These calculated values have been blurred a little, so none is exact.

The short answer is that the approximate DFT-r2SCAN E_seg at the most stable site for Pd with Li in solid solution (800 K) is about -0.2 eV.
If you need the band offset VBM(MgTe) − VBM(CdSe₀.₄₃₇₅Te₀.₅₆₂₅) for the MgTe/CdSeTe (Te content 56.25%) heterojunction, pseudomorphic on CdTe(001), approximate HSE06 + spin-orbit coupling gives about -0.82 eV.
The approximate DFT-r2SCAN functional places the E_seg at the most stable site for Te in Ni at 800 K at -1.19 eV.
If approximate r2SCAN+rVV10 is used for Ti(112̄0)/ML h-BN, the resulting unrelaxed separation energy per unit area is 1.40 J/m².
